A fitted model's guesses for known or invented materials (not simulated directly).

We ran ML-r2SCAN+rVV10 on Bi2Sr3Na3Sb in P-62m and found that its me* in the ab plane is 0.193 m_0. When Li4Au7Zr3 in C2/m is calculated with ML-DFT (r2SCAN), the ⟨ε2^inter⟩ (800–2500 nm) is 38.8.